# Learned estimates of DFT results for possibly hypothetical materials (not calculations)

Compound  Space group  Functional  Result
amorphous As$_{38}$S$_{24}$Te$_{16}$Se$_{15}$Sb$_{7}$  -  an ML model of a learned potential  density 4.27 g/cm³
I2 Mg2 Se1  P$\bar{3}$m1  ML-HSE  predicted band gap 3.27 eV
Bi1 Hf4 In3 Nb3 O24 Ta1  C2/m  ML-r²SCAN  shear modulus 90 GPa
Al2 Pt5 Sc1  I4/mmm  ML-r²SCAN  plasma frequency 4.00 eV